ML-r²SCAN predicts that Hf4ZnGaC2 (P-6m2) has a highest plasma frequency of 4.90 eV.
ML-r²SCAN+rVV10 gives Fe3CaGe (C2/c) a highest plasma frequency of 2.76 eV.
ML-r²SCAN gives Ni3Rh4Ir (C2/m) a highest plasma frequency of 5.33 eV.
ML-r²SCAN gives BiP3 (Pmm2) a highest plasma frequency of 2.14 eV.
ML-r²SCAN gives Ca2Pd3NbAs2 (P3m1) a highest plasma frequency of 3.01 eV.
ML-r²SCAN gives La2CuSn4Al3 (P-4m2) a highest plasma frequency of 5.12 eV.
ML-r²SCAN gives Sn3Ag5 (P4/mmm) a highest plasma frequency of 7.06 eV.
ML-r²SCAN predicts that NbW4Ir5 (I4mm) has a highest plasma frequency of 7.11 eV.
ML-r²SCAN predicts that Cr2MnGa9 (P4/mmm) has a highest plasma frequency of 4.17 eV.
ML-r²SCAN gives BaAuGa2Si (Imm2) a highest plasma frequency of 4.99 eV.
ML-r²SCAN gives SrMg2Mn2SnS8 (C2) a highest plasma frequency of 0.92 eV.
ML-r²SCAN predicts that Ca5Si2As (I4/mcm) has a highest plasma frequency of 0.62 eV.